monoclinic KUSiO₆H(0 0 1) (space group #4) (from the bulk band edges) was studied in ML-r2SCAN meta-GGA, where its ionization potential equals 6.22 eV.
non-crystalline Ge₂₃.₆Zr₇.₉Zn₂.₇O₆₅.₈ was studied in ML-r²SCAN+rVV10 (remark: a learned potential made the glass), where its density equals 4.41 g/cm³.
chalcopyrite AgAlTe₂ (103) with a cubic Ar (111) overlayer was studied in ML-r²SCAN+rVV10 with HSE06 band edges, where its valence offset (film less substrate) equals -5.34 eV.
Within ML-r2SCAN meta-GGA, orthorhombic Ta₅Hf₅Si₆ (space group #38) is found to have a formation energy of -0.76 eV/atom.
Within ML-HSE06 hybrid DFT, orthorhombic La₃TlO₆ (space group #36) is found to have a formation energy of -2.80 eV/atom.
glassy 53SiO$_{2}$–20.5B$_{2}$O$_{3}$–26.5TeO$_{2}$ (mol%) was studied in ML-r²SCAN with HSE06's shift (remark: a learned potential made the glass; this method failed a lab check), where its predicted Tauc gap equals 4.36 eV.
Within ML-r²SCAN+rVV10, Bi (0001) on S-ended Ti₂SC (0001) (remark: this method failed a lab check) is found to have a work of separation of 0.66 J/m².
orthorhombic Mg₃CsPTe₂ (space group #20) was studied in ML-r2SCAN meta-GGA, where its electron effective mass equals 0.38 m_e.